Output of a DFT surrogate for known or invented materials (not simulated directly)

strontium disulfate (SrS2O7) (space group P-1, triclinic), at 300 K
functional: ML-r²SCAN
isotopically pure κ_ph: 0.74 W/m·K

AsPO4 (space group C2/m, monoclinic), at 300 K
functional: ML-r2SCAN+U
isotopically pure κ_ph: 4.1 W/m·K

Ca3Mg3PdO8 (space group R-3m, rhombohedral), at 300 K
functional: ML-r2SCAN+U
isotopically pure κ_ph: 10.0 W/m·K

La3ScN4 (space group P2/c), at 300 K
functional: ML-r²SCAN
isotopically pure κ_ph: 2.34 W/m·K

Ca2CoTaO6 (space group Pccm), at 300 K
functional: ML-r2SCAN+U
isotopically pure κ_ph: 7.3 W/m·K

manganese thiogallate (MnGa2S4) (space group I-4, tetragonal), at 300 K
functional: ML-r2SCAN+rVV10
isotopically pure κ_ph: 11.4 W/m·K

SrCu2GeO4 (space group P3_221, trigonal)
functional: ML-r2SCAN+rVV10
isotropic average of the lattice thermal conductivity tensor at room temperature without isotopic disorder (phonon Boltzmann equation, r2SCAN meta-GGA): 1.98 W/m·K

palladium dioxide (PdO2) (space group P1, triclinic)
functional: ML-r²SCAN
isotropic average of the lattice thermal conductivity tensor at room temperature without isotopic disorder (phonon Boltzmann equation, r2SCAN meta-GGA): 56 W/m·K

sodium zinc arsenate (NaZnAsO4) (space group P-1, triclinic), at 300 K
functional: ML-r²SCAN
isotopically pure κ_ph: 1.92 W/m·K

NaBaBi (space group F-43m, cubic), temperature: 300
functional: ML-r²SCAN
isotropic average of the lattice thermal conductivity tensor at room temperature without isotopic disorder (phonon Boltzmann equation, r2SCAN meta-GGA): 2.26 W/m·K

TlScSe2 (space group R-3m, rhombohedral), at 300 K
functional: ML-r2SCAN+rVV10
isotopically pure κ_ph: 1.73 W/m·K

Sr2SF2 (space group P-3m1, trigonal), temperature: 300
functional: ML-r²SCAN
isotropic average of the lattice thermal conductivity tensor at room temperature without isotopic disorder (phonon Boltzmann equation, r2SCAN meta-GGA): 5.7 W/m·K

BeGaSiP3 (space group I-42d, tetragonal), at 300 K
functional: ML-r²SCAN
isotopically pure κ_ph: 60 W/m·K

Mg3Si5TeP6O31 (space group I4/mmm, tetragonal), at 300 K
functional: ML-r²SCAN
isotopically pure κ_ph: 4.3 W/m·K

Ho3Cu3Sb4 (space group Fd-3m, cubic)
functional: ML-r2SCAN+rVV10
isotropic average of the lattice thermal conductivity tensor at room temperature without isotopic disorder (phonon Boltzmann equation, r2SCAN meta-GGA): 2.35 W/m·K

Li2CuVSe2Te2 (space group Pmn2_1, orthorhombic)
functional: ML-r²SCAN
isotropic average of the lattice thermal conductivity tensor at room temperature without isotopic disorder (phonon Boltzmann equation, r2SCAN meta-GGA): 2.20 W/m·K

K2N2SO5 (space group Pnma, orthorhombic), temperature: 300
functional: ML-r²SCAN
isotropic average of the lattice thermal conductivity tensor at room temperature without isotopic disorder (phonon Boltzmann equation, r2SCAN meta-GGA): 0.69 W/m·K

SiB2CS2 (space group P3m1, trigonal), at 300 K
functional: ML-r2SCAN+rVV10
isotopically pure κ_ph: 209 W/m·K

MgCdSi2As4 (space group I-4, tetragonal), at 300 K
functional: ML-r2SCAN+rVV10
isotopically pure κ_ph: 10.1 W/m·K

Cs3TlGe3S2O12 (space group P-3m1, trigonal), temperature: 300
functional: ML-r²SCAN
isotropic average of the lattice thermal conductivity tensor at room temperature without isotopic disorder (phonon Boltzmann equation, r2SCAN meta-GGA): 0.62 W/m·K

Ca3(OH)2F4 (space group P2_1/c, monoclinic), at 300 K
functional: ML-r²SCAN
isotopically pure κ_ph: 2.79 W/m·K

Na2Hg(SO4)2 (space group C2/c, monoclinic), at 300 K
functional: ML-r²SCAN
isotopically pure κ_ph: 0.87 W/m·K

Al4Zn2InSn2As9 (space group P-1, triclinic), at 300 K
functional: ML-r²SCAN
isotopically pure κ_ph: 15.9 W/m·K

LaNb7O19 (space group P1, triclinic), temperature: 300
functional: ML-r²SCAN
isotropic average of the lattice thermal conductivity tensor at room temperature without isotopic disorder (phonon Boltzmann equation, r2SCAN meta-GGA): 2.44 W/m·K